Crystal; Functional; Remark; Valence band step from β-Al1.25In0.25Ga0.5O3 to β-In0.25Ga1.75O3 [eV]
β-In0.25Ga1.75O3/β-Al1.25In0.25Ga0.5O3 on β-Ga2O3(−201); an ML model of a dielectric-dependent hybrid + SOC; this method failed a lab check; 0.28